Estimated by a model fitted to DFT

ML-predicted r²SCAN+rVV10 gives cubic Fe4N(100)/tetragonal Zr2Ni(101) a work of separation W_sep of 4.24 J/m^2.

ML-predicted r²SCAN+rVV10 predicts that cubic YH2(111)/cubic HoTl(110) has a work of separation W_sep of 1.51 J/m^2.